Within ML-DFT (r2SCAN), a neutral missing N atom (V_N) in YZrNbN3 [P21/m] (N-rich) is found to have an E_f of 3.3 eV.
BaMg4Ga3Cu14Si [P-6m2] was studied in ML-DFT (r2SCAN), where its shear modulus equals 41 GPa.
Within ML-r2SCAN with HSE06 band edges, MgAg on GaN(000-1) (remark: this method failed a lab check) is found to have an n-type SBH of 0.8 eV.
Within ML-r2SCAN with hybrid band edges, amorphous Ti0.8La0.2O1.9 on top of GaSb (remark: a learned potential made the glass; this method failed a lab check) is found to have a conduction band offset (Ti0.8La0.2O1.9 relative to GaSb) of 1.1 eV.